{"compound": "Ba3Tl9Sn6Ge4", "space_group": "R-3m", "method": "ML-r²SCAN", "daylight through a 10 nm film [%]": 17.1}